Crystal & Space group & System & Functional & Remark & Result \\
\hline
a-Te$_{0.72}$Al$_{0.18}$Bi$_{0.1}$O$_{1.86}$ & - & - & ML-r2SCAN+rVV10 & a learned potential made the glass & energy of formation from the elements -1.44 eV per atom \\
rhombohedral H6 Na2 S6 Sn1 & R$\bar{3}$, No. 148 & - & ML-r2SCAN+rVV10 & - & hole effective mass 2.22 m_e \\
cubic Ca24 Li1 Pd5 Sc3 Zn6 (310) & Fd$\bar{3}$m, No. 227 & - & ML-r²SCAN & - & surface energy 0.67 J/m² \\
rhombohedral Ba1 Mg2 Nb2 O8 & R$\bar{3}$, No. 148 & - & ML-r²SCAN & - & conduction-band effective mass 5.3 m_e \\
amorphous Hf$_{0.6}$Tb$_{0.4}$O$_{1.8}$–Si$_3$Ge interface & - & - & ML-r2SCAN with hybrid band edges & a learned potential made the glass; this method failed a lab check; 4f levels left out & conduction band offset (Hf$_{0.6}$Tb$_{0.4}$O$_{1.8}$ relative to Si$_3$Ge) 1.94 eV \\
orthorhombic Ag1 Be2 Ga1 Se4 (110) & Pmn2$_1$, No. 31 & - & ML-r²SCAN & - & ionisation energy 5.96 eV \\
Tl (0001) bonded to M′-fergusonite-structured YTaO$_4$ (010) & - & - & ML-r2SCAN+rVV10 with HSE06 band edges & - & electron barrier height 0.89 eV \\
a-Ge$_{0.67}$Te$_{0.33}$ & - & - & ML-r²SCAN & a learned potential made the glass & ε$_s$ 28.9 \\
LiYTe2 & P-3m1 & - & ML-r2SCAN+rVV10 & - & conduction-band effective mass 0.44 m_e \\
ZnAsP & Pna21 & (100) surface & ML-r²SCAN & - & ionisation energy 4.94 eV \\
Cu (111) covered by Ti (10$\bar{1}$1), coincidence cell 2 & - & - & ML-r2SCAN+rVV10 & this method failed a lab check & interfacial work of separation 3.92 J/m² \\
amorphous Sc$_2$Sn$_2$O$_7$–GaN interface & - & - & ML-r2SCAN with hybrid band edges & a learned potential made the glass; this method failed a lab check & conduction band offset (Sc$_2$Sn$_2$O$_7$ relative to GaN) -0.01 eV \\
cubic strontium selenide & Fm$\bar{3}$m, No. 225 & - & ML-r2SCAN and r2SCAN+rVV10 & - & static dielectric constant κ 10.0 \\
InAs$_{1-x}$P$_x$ (x = 0.6875)–In$_{0.625}$Ga$_{0.375}$As$_{0.4375}$Sb$_{0.5625}$ heterointerface, coherently strained to (001)-oriented InP & - & - & ML-HSE06 with spin–orbit coupling & this method failed a lab check & band offset CBM(In$_{0.625}$Ga$_{0.375}$As$_{0.4375}$Sb$_{0.5625}$) − CBM(InAs$_{0.3125}$P$_{0.6875}$) 0.11 eV \\
orthorhombic Pd1 Se2 Sr1 & Cmcm, No. 63 & point defect V$_{Sr}$, at the allowed chemical potentials that minimize its formation energy & ML-r2SCAN+rVV10 with HSE06 band edges & further charges may be stable & formation energy ΔE$_f$ with the Fermi level at the center of the bandgap 1.55 eV \\
β-Al$_{0.5}$In$_{0.25}$Ga$_{1.25}$O$_3$–β-AlIn$_x$Ga$_{1-x}$O$_3$ (x = 0.25) heterointerface, coherently strained to (001)-oriented β-Al$_{0.75}$Ga$_{1.25}$O$_3$ & - & - & an ML model of a dielectric-dependent hybrid with spin–orbit coupling & this method failed a lab check & band offset VBM(β-Al$_{0.5}$In$_{0.25}$Ga$_{1.25}$O$_3$) − VBM(β-AlIn$_{0.25}$Ga$_{0.75}$O$_3$) 0.21 eV \\
film of Ir on SiGe (110) & - & - & ML-r2SCAN with HSE06 band edges & this method failed a lab check & electron barrier height 0.78 eV \\
RbNaMg2H2F4 & P-1 & (011) surface & ML-r2SCAN+rVV10 & - & surface energy 0.58 J/m² \\
tetragonal cadmium indium telluride & I$\bar{4}$, No. 82 & point defect Mg$_{In}$ & ML-r2SCAN+rVV10 with HSE06 band edges & further charges may be stable & acceptor level (0/−1) above E$_v$ 0.08 eV \\
amorphous La$_{0.7}$Ga$_{0.3}$O$_{1.5}$–1L-MoS$_2$ interface & - & - & ML-r2SCAN with hybrid band edges & a learned potential made the glass; this method failed a lab check & conduction band offset (La$_{0.7}$Ga$_{0.3}$O$_{1.5}$ relative to MoS$_2$) 3.36 eV \\
monoclinic C6 N9 Ra2 Rb3 Ta10 (111) & P2/m, No. 10 & - & ML-r²SCAN & - & electron work function 2.39 eV \\
film of WPt$_3$ on AlSb (001) & - & - & ML-r²SCAN & - & interfacial energy -0.41 J/m² \\
amorphous Ca55Zn45 oxide & - & - & ML-r2SCAN with HSE06's shift & a learned potential made the glass; this method failed a lab check & estimated E$_g$ (Tauc) 3.21 eV \\
amorphous Te61Si29Ti10 oxide & - & - & ML-r2SCAN+rVV10 & a learned potential made the glass & energy of formation from the elements -1.82 eV per atom \\
Ag (001) bonded to X1 oxyorthosilicate-structured La$_2$SiO$_5$ ($\bar{1}$01) & - & - & ML-r2SCAN+rVV10 with HSE06 band edges & - & electron barrier height 2.81 eV \\
Al alloyed with Se (T = 800 K) & - & - & ML-r²SCAN & - & grain-boundary segregation free energy ΔG$_{seg}$ -0.87 eV \\
a-SrGaO$_x$N$_y$ (Sr:Ga = 59:41, O:N = 51:49) & - & - & ML-r²SCAN & a learned potential made the glass & ε$_s$ 15.0 \\
a-Hf$_{0.67}$Ba$_{0.33}$O$_{1.67}$ & - & - & ML-r2SCAN with HSE06's shift & a learned potential made the glass; this method failed a lab check & estimated E$_g$ (Tauc) 5.41 eV \\
Ir (100)–1L-HfSe$_2$ interface & - & - & ML-r2SCAN+rVV10 with HSE06 band edges & this method failed a lab check & electron barrier height 0.46 eV \\
orthorhombic Au1 In1 O3 & Pmn2$_1$, No. 31 & - & ML-r²SCAN & - & static dielectric constant κ 11.3 \\
triclinic Ca1 Li3 O5 Sb1 (10$\bar{1}$) & P$\bar{1}$, No. 2 & - & ML-r²SCAN & - & ionisation energy 5.32 eV \\
cubic In1 Mg8 Ni2 Rh4 Sc4 & Im$\bar{3}$, No. 204 & - & ML-r²SCAN & - & estimated bandgap 0.00 eV \\